Machine-learning estimates for materials that may not exist (not simulated directly)

When Lu2Zn2O5 (lutetium zinc oxide) [C2/c, #15] is calculated with ML-r²SCAN, the cohesive energy is 5.69 eV/atom.

We ran ML-r²SCAN on MgMn6As4 [P-6m2] and found that its cohesive energy is 3.36 eV/atom.

When LaTmB4 (lanthanum thulium boride) [I4/mmm, #139] is calculated with ML-r²SCAN, the cohesive energy is 6.07 eV/atom.

We ran ML-r²SCAN on HoAs [Fm-3m] and found that its cohesive energy is 5.36 eV/atom.

We ran ML-r²SCAN on Li3In2Al5S10 (lithium indium aluminum sulfide) [Pna21, #33] and found that its cohesive energy is 4.11 eV/atom.

When K4HgCdAsSb [R3m] is calculated with ML-r²SCAN, the cohesive energy is 1.77 eV/atom.

We ran ML-r²SCAN on Th3Rh7Be2 intermetallic [R-3m, #166] and found that its cohesive energy is 6.05 eV/atom.

We ran ML-r2SCAN+rVV10 on RhSnBi3 intermetallic [R-3m, #166] and found that its cohesive energy is 3.54 eV/atom.

When SrRh6SiAs3 [P-6m2] is calculated with ML-r²SCAN, the cohesive energy is 5.10 eV/atom.

We ran ML-r2SCAN+rVV10 on CsSnSeTe2 [P-1, #2] and found that its cohesive energy is 3.08 eV/atom.

When Ti16Cu8TeO41 [R3m] is calculated with ML-r²SCAN, the cohesive energy is 5.99 eV/atom.

We ran ML-r²SCAN on Y4PoSe2As [P2/m, #10] and found that its cohesive energy is 5.09 eV/atom.

We ran ML-r²SCAN on Zr3IrPd16Pt20 intermetallic [P4/mmm, #123] and found that its cohesive energy is 5.46 eV/atom.

We ran ML-r²SCAN on GaAuAl2 intermetallic [Pmm2, #25] and found that its cohesive energy is 3.50 eV/atom.

We ran ML-r²SCAN on IrNi2Pd8 intermetallic [C2/m, #12] and found that its cohesive energy is 4.43 eV/atom.

We ran ML-r2SCAN+rVV10 on Cu4S5 (copper sulfide) [I-42m, #121] and found that its cohesive energy is 3.75 eV/atom.

When Sc3Mn2NiGa3 intermetallic [P4/mmm, #123] is calculated with ML-r²SCAN, the cohesive energy is 4.06 eV/atom.

We ran ML-r²SCAN on Ag5CuS3 (silver copper sulfide) [C2/m, #12] and found that its cohesive energy is 3.10 eV/atom.

We ran ML-r2SCAN+rVV10 on Fe2O3S [Pmn21] and found that its cohesive energy is 4.87 eV/atom.

When ZrMo2N3 (zirconium molybdenum nitride) [P-62m, #189] is calculated with ML-r²SCAN, the cohesive energy is 6.14 eV/atom.

When Sr3Ti3AlCuPd12 [P31m, #157] is calculated with ML-r²SCAN, the cohesive energy is 4.41 eV/atom.

We ran ML-r²SCAN on BaSrCa4La4 [R-3m] and found that its cohesive energy is 2.70 eV/atom.

When SrAu3 intermetallic [Pnma, #62] is calculated with ML-r²SCAN, the cohesive energy is 3.62 eV/atom.

When Bi(CO3)F [P-62m, #189] is calculated with ML-r²SCAN, the cohesive energy is 4.89 eV/atom.

When Sr2MgGa5 intermetallic [Cmcm, #63] is calculated with ML-r²SCAN, the cohesive energy is 2.86 eV/atom.

When C7H7CaPTe6 [Pc, #7] is calculated with ML-r2SCAN+rVV10, the cohesive energy is 4.31 eV/atom.

We ran ML-r²SCAN on Tc2FeB2 [P4/mbm] and found that its cohesive energy is 6.18 eV/atom.

We ran ML-r²SCAN on CaPa3P3 [Pm-3m] and found that its cohesive energy is 5.62 eV/atom.

When Rb3Sc3In10Se21 (rubidium scandium indium selenide) [P21/c, #14] is calculated with ML-r2SCAN+rVV10, the cohesive energy is 3.75 eV/atom.

We ran ML-r²SCAN on IrAuZn intermetallic [Cm, #8] and found that its cohesive energy is 4.13 eV/atom.

When Nb2CoAgN2 (niobium cobalt silver nitride) [Cmcm, #63] is calculated with ML-r²SCAN, the cohesive energy is 5.67 eV/atom.

When La3TaN5 (lanthanum tantalum nitride) [I4/mcm, #140] is calculated with ML-r²SCAN, the cohesive energy is 6.34 eV/atom.